{"compound": "Cu4GeP8", "space_group": "I41/a", "method": "ML-HSE06", "electronic permittivity": 12.4}
{"compound": "Mg12Te9SeO2", "space_group": "P-6m2, no. 187", "method": "ML-r2SCAN", "electronic permittivity by r2SCAN": 6.40}
{"compound": "YLuAl2Te6", "space_group": "Pnma, no. 62", "method": "ML-r2SCAN", "electronic permittivity by r2SCAN": 7.72}
{"compound": "ordered Mg0.25Cd0.5Zn0.25Te", "space_group": "P-4m2, no. 115", "method": "ML-r2SCAN", "electronic permittivity by r2SCAN": 6.77}
{"compound": "LiAlCr4S8", "space_group": "F-43m", "method": "ML-r2SCAN and PBEsol+U", "electronic permittivity": 8.5}
{"compound": "AtNiO3", "space_group": "R3", "method": "ML-HSE06", "electronic permittivity": 6.15}
{"compound": "MgKMoF6", "space_group": "P2_1/m, no. 11", "method": "ML-HSE06", "electronic permittivity": 2.11}
{"compound": "Ba3La2CdSeO10", "space_group": "Amm2", "method": "ML-HSE06", "electronic permittivity": 3.88}